Estimates for ideal, clean interfaces

body-centered cubic Mo(110) on top of cubic ZrO<sub>2</sub>(110)
functional: estimated r2SCAN+rVV10
remark: this method failed a lab check: work of separation
work of separation per unit area: 2 J/m²

rhombohedral Ni<sub>3</sub>S<sub>2</sub>(21-31) on top of tetragonal TaMoN(001)
functional: estimated r2SCAN+rVV10
work of separation per unit area: 1.39 J/m²

Fm-3m Al(100) on Im-3m Li(110)
functional: estimated r2SCAN+rVV10
work of separation per unit area: 1.79 J/m²

tetragonal CuAlS<sub>2</sub>(101) on top of yellow TlI(010)
functional: estimated r2SCAN+rVV10
work of separation per unit area: 0.32 J/m²

tetragonal Sr<sub>2</sub>Nb<sub>5</sub>O<sub>9</sub>(001) on top of cubic ZrIr<sub>3</sub>(111)
functional: estimated r2SCAN+rVV10
work of separation per unit area: 2.18 J/m²

Fm-3m LaTe(100) on R-3c Ga2O3(01-12)
functional: estimated r2SCAN+rVV10
remark: this method failed a lab check: work of separation
work of separation per unit area: 1.49 J/m²

tetragonal PrOCl(001) on top of tetragonal LaOCl(001)
functional: estimated r2SCAN+rVV10
work of separation per unit area: 0.79 J/m²

cubic Nb<sub>3</sub>Sn(100) on top of hexagonal ZrNi<sub>3</sub>(10-10)
functional: estimated r2SCAN+rVV10
work of separation per unit area: 4.15 J/m²

rhombohedral Bi<sub>4</sub>Se<sub>3</sub>(0001) on top of hexagonal LaZn<sub>5</sub>(0001)
functional: estimated r2SCAN+rVV10
work of separation per unit area: 1.29 J/m²

trigonal Sb<sub>2</sub>Te(0001) on top of hexagonal Ti<sub>2</sub>AlC(0001)
functional: estimated r2SCAN+rVV10
work of separation per unit area: 2.44 J/m²

Fm-3m YSe(100) on Fm-3m Al(111)
functional: estimated r2SCAN+rVV10
work of separation per unit area: 1.22 J/m²

orthorhombic BeSiN<sub>2</sub>(100) on top of ilmenite-type CaSnO<sub>3</sub>(0001)
functional: estimated r2SCAN+rVV10
work of separation per unit area: 2.17 J/m²

P63/mmc Sr(0001) on Im-3m Ir3Ge7(110)
functional: estimated r2SCAN+rVV10
work of separation per unit area: 2.22 J/m²

F-43m BN(110) on R-3c LaAlO3(01-12)
functional: estimated r2SCAN+rVV10
work of separation per unit area: 1.3 J/m²

cubic MgAg(111) on top of rhombohedral RbHoS<sub>2</sub>(0001)
functional: estimated r2SCAN+rVV10
remark: this method failed a lab check: work of separation
work of separation per unit area: 0.33 J/m²

cubic HfB<sub>12</sub>(111) on top of hexagonal Mg(0001)
functional: estimated r2SCAN+rVV10
work of separation per unit area: 4.06 J/m²

tetragonal InGaP<sub>2</sub>(100) [zincblende (110)] on top of orthorhombic CaZrO<sub>3</sub>(001)
functional: estimated r2SCAN+rVV10
work of separation per unit area: 1.27 J/m²

face-centered cubic Au(100) on top of CrSi2-type NbGe<sub>2</sub>(10-11)
functional: estimated r2SCAN+rVV10
work of separation per unit area: 2.55 J/m²

I41md TaAs(101) on R-3m NaRhO2(0001)
functional: estimated r2SCAN+rVV10
remark: this method failed a lab check: work of separation
work of separation per unit area: 1.07 J/m²

orthorhombic Ti<sub>6</sub>Ge<sub>5</sub>(010) on top of 3C-Ag(100)
functional: estimated r2SCAN+rVV10
work of separation per unit area: 2.03 J/m²

cubic PbSe(110) on top of tetragonal BaTiO<sub>3</sub>(210)
functional: estimated r2SCAN+rVV10
work of separation per unit area: 0.87 J/m²

monoclinic Pd<sub>7</sub>Se<sub>2</sub>(001) on top of cubic ScB<sub>12</sub>(110)
functional: estimated r2SCAN+rVV10
work of separation per unit area: 3.13 J/m²

rhombohedral Bi<sub>3</sub>Se<sub>4</sub>(0001) on top of tetragonal CuAl<sub>2</sub>(101)
functional: estimated r2SCAN+rVV10
work of separation per unit area: 0.98 J/m²

Ce(111) coating on TaN-terminated ε-TaN-structured TaN(11−21)
functional: estimated r2SCAN+rVV10
remark: this method has passed no lab check, and failed one on pairs that react
interface separation energy: 3.44 J/m²

P-3m1 Co2AlSi2(0001) on P63/mmc Ti2AlN(0001)
functional: estimated r2SCAN+rVV10
work of separation per unit area: 4.49 J/m²

face-centered cubic Rh(111) on top of pyrochlore Bi<sub>2</sub>Ir<sub>2</sub>O<sub>7</sub>(111)
functional: estimated r2SCAN+rVV10
work of separation per unit area: 2.94 J/m²

CrSi2-type NbGe<sub>2</sub>(0001) on top of face-centered cubic Au(100)
functional: estimated r2SCAN+rVV10
work of separation per unit area: 2.55 J/m²

cubic ScN(100) on top of β-BeO<sub>2</sub>H<sub>2</sub>(001)
functional: estimated r2SCAN+rVV10
work of separation per unit area: 0.79 J/m²

W(110) on Pt-ended PtCoO2(0001) (delafossite structure)
functional: estimated r2SCAN+rVV10
remark: this method has passed no lab check, and failed one on pairs that react
interface separation energy: 6.87 J/m²

Ibam Ti6Ge5(011) on Pm-3m ScAl3(110)
functional: estimated r2SCAN+rVV10
work of separation per unit area: 2.72 J/m²

trigonal Sb<sub>2</sub>Te(0001) on top of tetragonal TiAlN<sub>2</sub>(001) [rock salt (100)]
functional: estimated r2SCAN+rVV10
work of separation per unit area: 1.01 J/m²

TaN(11-20) (P-62m) on top of MgCu2-type YPt<sub>2</sub>(111)
functional: estimated r2SCAN+rVV10
work of separation per unit area: 2.87 J/m²